C<sub>14</sub>H<sub>32</sub>Cl<sub>8</sub>Ba<sub>2</sub>N<sub>4</sub>S<sub>6</sub> [P-1, #2] was studied in ML-HSE06, where its predicted VBM–CBM gap equals 4.62 eV.